# Approximate values from a learned model for materials that may not exist

Within ML-r2SCAN, a dilute Ti solute in Fe (Fm-3m) is found to have a solution energy relative to the elemental solute of -0.50 eV.
Within ML-r2SCAN, MnNiRuGe (I4̄m2, tetragonal) is found to have a free-carrier plasma frequency of 3.24 eV.
The (011̄2) facet of CrAlO₃ (R3̄c, rhombohedral) (from the bulk band edges) was studied in ML-r²SCAN+U, where its ionization potential (IP) equals 6.23 eV.
The (110) facet of pyrochlore Lu₂Pt₂O₇ (from the bulk band edges) was studied in ML-HSE06, where its ionization potential (IP) equals 6.30 eV.
the VS₂/1L h-BN junction was studied in ML-r²SCAN+rVV10 with HSE06 band edges (remark: this method failed a lab check), where its electron injection barrier equals 3.99 eV.
Zr₃Tl₂GeH₂O₈ (P2₁/c, monoclinic) was studied in ML-r²SCAN+rVV10 (remark: without LO-TO splitting), where its top zone-centre optical mode equals 2491 cm^-1.
Fr₂NaScF₆ (Fm3̄m, cubic) was studied in ML-HSE06, where its predicted band gap equals 8.99 eV.
SrPd(SO3)2 (P-1) was studied in ML-r²SCAN+rVV10, where its shear modulus G equals 18.2 GPa.
Within ML-r²SCAN+rVV10, amorphous Al91Ti9 oxide (remark: a learned potential made the glass) is found to have a formation energy of -3.23 eV/atom.
Within ML-r²SCAN+rVV10 with HSE06 band edges, the Ni(001)–paratellurite-type TeO₂(100) interface is found to have an electron injection barrier of 2.06 eV.
Within ML-r2SCAN, BaV₂O₆ (barium metavanadate) (P2₁/c, monoclinic) (remark: without LO-TO splitting) is found to have a top zone-centre optical mode of 939 cm^-1.
Within ML-RPBE, the (111) facet of antiperovskite Fe₃AgN is found to have a N adsorption energy (RPBE) of -0.52 eV.
a-Zr₀.₇₃Ta₀.₂₂Pb₀.₀₅O₂.₀₆ was studied in ML-r2SCAN (remark: a learned potential made the glass), where its static relative permittivity equals 23.1.
I4₁/amd HfSiO₄(110) with a R3̄m SnSb₂Te₄(0001) overlayer was studied in ML-r²SCAN+rVV10 (remark: this method failed a lab check), where its interfacial work of separation equals 0.24 J m-2.
Within ML-r²SCAN+rVV10, monolayer PtTe2 on VTe2 is found to have an unrelaxed work of separation W_sep of 0.30 J m-2.
Within ML-r²SCAN with HSE06's shift, amorphous Ta51Al27Ca22 oxynitride with 23% N (remark: a learned potential made the glass; this method failed a lab check) is found to have a predicted Tauc band gap of 3.90 eV.
Ge₃Rh₃Pt₂ (Pmmm, orthorhombic) was studied in ML-r2SCAN, where its free-carrier plasma frequency equals 3.83 eV.
The (110) surface of V5Te4 (I4/m) was studied in an ML model of the study of adsorption in HSE06+D4 (starting from r²SCAN's structures), where its N adsorption energy (HSE06+D4) equals 0.53 eV.
Within ML-r2SCAN, NaBi₃O₈ (Cmmm, orthorhombic) is found to have a free-carrier plasma frequency of 1.18 eV.
FeYO₃/3C-SiC was studied in ML-r²SCAN with hybrid band edges (remark: a learned potential made the glass; this method failed a lab check), where its conduction band offset ΔEc (positive if lower in 3C-SiC) equals 1.90 eV.
Within ML-r2SCAN, Rb₃Na₃CaIn₃TeF₂₁ (P1̄, triclinic) is found to have a conduction-band effective mass of 2.55 m_e.
La₂HfN₃ (P4/nmm, tetragonal) was studied in ML-PBEsol, where its shear modulus G equals 65 GPa.
P4̄m2 CdZnTe₂(001) [zincblende (100)] with a Fm3̄m BaO(100) overlayer was studied in ML-r²SCAN+rVV10 (remark: this method failed a lab check), where its interfacial work of separation equals 0.82 J m-2.
Within ML-r²SCAN with HSE06 band edges, BaSi/GaN(0001̄) (remark: this method failed a lab check) is found to have an electron injection barrier of 1.29 eV.
Within ML-r²SCANh, CaSnO3 (Pnma) is found to have a static dielectric constant κ of 15.6.
Sr₇V₃N₉ (P2₁/m, monoclinic) was studied in ML-r2SCAN, where its conduction-band effective mass equals 1.74 m_e.
the Ag host with H solute at T = 600 K was studied in ML-r2SCAN, where its Gibbs energy of GB segregation equals 0.00 eV.
crystalline Mo3Zr on amorphous ZrO2 was studied in ML-r2SCAN (remark: a learned potential made the glass; this method failed a lab check), where its metal gate effective work function equals 3.76 eV.
Ba₄Sc₄Pd₄Se₉S₃ (Cmcm, orthorhombic) was studied in ML-HSE06, where its predicted band gap equals 0.11 eV.
Co₈CuGe₇Te₁₂ (P4/mmm, tetragonal) was studied in ML-r2SCAN, where its K0 equals 87 GPa.
Within ML-r²SCAN+rVV10, Na₂CaGeI₃Br₃ (R3̄m, rhombohedral) (remark: without LO-TO splitting) is found to have a top zone-centre optical mode of 218 cm^-1.